compound & symmetry & theory & reflectance (633 nm) [%] \\
\hline
AuCuGe2Te4 & Fmm2 & ML-r2SCAN+rVV10 & 40.5 \\
SrPd$_3$Sn$_2$ & P6/mmm & ML-r2SCAN & 54.1 \\